# Learned estimates of DFT results for real and hypothetical materials (not calculations)

ML-HSE06 run on Mg2HfF8 (C2/m) finished: predicted least direct gap = 9.12 eV
ML-r2SCAN run on PbMg₂O₄ (Pbam, no. 55) finished: hole mass (along c) = 2.56 m_e